ML estimates for materials that may not exist.

AlCuTi (space group P63/mmc), aluminum–copper anti-site defect pair, charge: 0; ML-r²SCAN; total energy change on exchanging the positions of two nearby atoms: 0.5 eV
hafnium trialuminide (HfAl3) (space group P42/mnm), aluminum–hafnium anti-site defect pair, charge: 0; ML-r²SCAN; total energy change on exchanging the positions of two nearby atoms: 2.1 eV
La7BiNi8O16(O2)8 (space group P1), Bi and La on each other's sites, charge: 0; ML-r²SCAN+U; total energy change on exchanging the positions of two nearby atoms: 1.2 eV
Cu2Bi2O5 (space group Pna21), Cu and Bi on each other's sites, charge: 0; ML-r²SCAN; total energy change on exchanging the positions of two nearby atoms: 1.9 eV
ruthenium ditelluride (RuTe2) (space group P63/mmc), tellurium–ruthenium anti-site defect pair, charge: 0; ML-r²SCAN+rVV10; total energy change on exchanging the positions of two nearby atoms: 4.7 eV
SrCaTeO3 (space group C2/m), Ca and Sr on each other's sites, charge: 0; ML-r²SCAN; total energy change on exchanging the positions of two nearby atoms: 0.0 eV
Al2NbNi9 (space group P4/mmm), aluminum–nickel anti-site defect pair, charge: 0; ML-r²SCAN; total energy change on exchanging the positions of two nearby atoms: 0.8 eV
Co4FeSc (space group F-43m), iron–cobalt anti-site defect pair, charge: 0; ML-r²SCAN; total energy change on exchanging the positions of two nearby atoms: 0.1 eV
As2Ge3S6 (space group R3m), arsenic–germanium anti-site defect pair, charge: 0; ML-r²SCAN+rVV10; total energy change on exchanging the positions of two nearby atoms: 0.1 eV
AmRbSe2 (space group R-3m), rubidium–selenium anti-site defect pair, charge: 0; ML-r²SCAN+rVV10; total energy change on exchanging the positions of two nearby atoms: 4.9 eV
ThNiSn (space group Pnma), Ni and Sn on each other's sites, charge: 0; ML-r²SCAN; total energy change on exchanging the positions of two nearby atoms: 2.0 eV
AlGaSn (space group P21/m), tin–aluminum anti-site defect pair, charge: 0; ML-r²SCAN; total energy change on exchanging the positions of two nearby atoms: 0.3 eV
Ge3NbO8 (space group Cm), niobium–germanium anti-site defect pair, charge: 0; ML-r²SCAN+U; total energy change on exchanging the positions of two nearby atoms: -0.1 eV
Al3Si13 (space group P1), aluminum–silicon anti-site defect pair, charge: 0; ML-r²SCAN; total energy change on exchanging the positions of two nearby atoms: 0.1 eV
NNiO5P (space group Pmn21), nickel–phosphorus anti-site defect pair, charge: 0; ML-r²SCAN+U; total energy change on exchanging the positions of two nearby atoms: 3.8 eV
GeW7Si16O48 (space group C2), W and Si on each other's sites, charge: 0; ML-r²SCAN+U; total energy change on exchanging the positions of two nearby atoms: 1.2 eV